# Values estimated by a neural network for materials that may not exist

TeSn2 (C2) by ML-r²SCAN -> electronic dielectric constant 24.4
Ru(Ba) alloy at 450 K by ML-r²SCAN -> free energy of solute segregation to grain boundaries -1.94 eV
CsSbO2F2 (001) (Pnma, #62) by ML-r²SCAN -> surface formation energy 0.17 J m-2
InAuF6 (C2/m, #12) by ML-r2SCAN+rVV10 -> effective hole mass 5.1 m_0
Cd7HgTe8 (F-43m, #216), missing Te atom (v(Te)), in the growth that favours it most by ML-r2SCAN+rVV10 with HSE06 band edges (remark: further charges may be stable) -> defect formation enthalpy with the Fermi energy at midgap 1.78 eV
bcc Mo, dilute limit of Pd doping by ML-r²SCAN -> heat of solution with respect to the pure elemental solute 0.95 eV
TaSi2(10-10)/ZrS2(0001) stack by ML-r2SCAN+rVV10 with HSE06 band edges (remark: this method failed a lab check) -> Schottky barrier Φn 0.27 eV
amorphous Al79Sr21 oxide by ML-r²SCAN (remark: a learned potential made the glass) -> estimated bandgap with tail states 3.99 eV
Ti3CrTe8 (R-3m, #166) by ML-HSE -> estimated E_gap 0.00 eV
a-(SiO2)0.55(HfO2)0.45 by ML-r2SCAN with HSE06's shift (remark: a learned potential made the glass; this method failed a lab check) -> estimated Tauc-plot optical bandgap 6.06 eV
Al0.0625Ga0.9375As0.5Sb0.5/Al0.0625Ga0.9375As0.875Sb0.125 interface on a (001) GaAs substrate by ML-HSE06 + SOC (remark: this method failed a lab check) -> conduction band offset Ec(second layer) − Ec(first layer) -0.21 eV
Li24Cr7WN24 (Cmcm) by ML-r²SCAN -> estimated E_gap 1.51 eV
a-La0.52Si0.48O1.287N0.302 by ML-HSE (remark: a learned potential made the glass) -> estimated bandgap with tail states 4.48 eV
Co8NbHf3 (R3m, #160) by ML-r²SCAN -> estimated E_gap 0.00 eV
LaYO3 (Pm-3m) by ML-r²SCAN -> average electron effective mass 0.63 m_0
a-(In2O3)0.383(TiO2)0.496(La2O3)0.12 by an ML model of a learned potential -> specific mass 5.14 g/cm³
ZrTi3N4 (P63/mmc), (10-12) surface by ML-r²SCAN -> surface formation energy 2.09 J m-2
Na3NiHg8 (P6/mmm), (11-22) surface by ML-r²SCAN -> WF 3.47 eV
Si24H30As2O6 (P1, #1) by ML-r2SCAN+rVV10 -> average electron effective mass 1.77 m_0
MgSe (Fm-3m, #225), As replacing Se (As(Se)), in the growth that favours it most by ML-r2SCAN with HSE06 band edges (remark: further charges may be stable) -> defect formation enthalpy with the Fermi energy at midgap 0.76 eV
Bi2ThHfO7 (Cm) by ML-HSE -> electronic dielectric constant 4.89
BaGaBO3F2 (P-62c, #190), missing F atom (v(F)) by ML-DD-RSH-CAM (remark: further charges may be stable) -> ε(+/0) − Ev 7.37 eV
AgCu3Ge4Se4S8 (Cm, #8) by ML-r2SCAN+rVV10 -> formation energy from the elements -0.27 eV per atom
AgMg2Ge (P21/m, #11) by ML-r²SCAN -> estimated E_gap 0.00 eV